Crystal & Symmetry & Functional & Magnetization M [μ_B/atom] \\
\hline
CH$_6$LiN$_5$O$_5$ & P2$_1$/c & ML-r2SCAN+U+rVV10 & 0.000 \\
Pt1 Rh2 Zr1 & P4/mmm & ML-r²SCAN & 0.000 \\